Neither calculated nor measured, every value below is a machine-learned model's estimate of what the named method would find. Some random noise has been added.

In this work, the binding energy of the added interstitial for the defect in silicon made by adding interstitial Zr to a complex of one vacancy and two Al on adjoining lattice sites (remark: all defects neutral) at the ML-HSE06 level is about 2.1 eV.
Turning to the C_Si substitutional defect at the interface of Si(001) with an overlayer of Os (remark: an idealized interface), the ML-r2SCAN interfacial segregation energy amounts to about -0.8 eV.
In this work, the neutral-pair binding energy (positive when the pair is more stable than its separate neutral parts) for an interstitial vanadium atom and Br at a site normally held by O side by side in cuprite Cu2O at the ML-HSE06 level is -0.6 eV.
For the first-neighbour pair formed by a single Ru interstitial and the Ta interstitial in germanium, the ML-HSE06 neutral-pair binding energy (positive when the pair is more stable than its separate neutral parts) is about 1.7 eV.
For one Mg atom in place of a host Si atom placed at the Hf5Ge3-on-Si(001) interface (remark: an idealized interface), ML-r2SCAN gives the interface segregation energy (referenced to the dopant inside the semiconductor, negative if the best interface site attracts it) as -3.47 eV.
